At the ML-r²SCAN+U+rVV10 level, VO[SbO₂I(OH)] (space group P1̄, #2) shows a compression modulus of 24.8 GPa.